compound; method; remark; work of separation [J/m2]
tetragonal YSi2 (103) deposited on ZnCN2 (110); ML-r2SCAN+rVV10; this method failed a lab check; 0.65
ZrIr3 (110) deposited on FeSi (100); ML-r2SCAN+rVV10; this method failed a lab check; 5.15
Mo (100) deposited on MgBr2 (0001); ML-r2SCAN+rVV10; this method failed a lab check; 0.40
Fm-3m Ag(100) on Pm-3m ZrRh3(111); ML-r2SCAN+rVV10; this method failed a lab check; 2.94
Ta (110) deposited on trigonal Si3N4 (10-10); ML-r2SCAN+rVV10; this method failed a lab check; 3.75
Fm-3m CaO(100) on C2/m SrBi2O4(100); ML-r2SCAN+rVV10; this method failed a lab check; 0.37
SrHg (110) deposited on InS (010); ML-r2SCAN+rVV10; this method failed a lab check; 1.57
Pt (111) deposited on MgTa2O6 (101); ML-r2SCAN+rVV10; this method failed a lab check; 1.10